Calculated results with some random noise added

Task: estimate the approximate HSE06 result for a zirconium atom occupying a hafnium site in HfO2 in Pca21.
Answer: ε(0/-1) above the valence band maximum 5.88 eV

Task: estimate the approximate HSE06 result for F on the C sublattice with the C monovacancy as its nearest neighbour in 4H-SiC in P63mc.
Answer: +3/+2 ionization level above the VBM 1.03 eV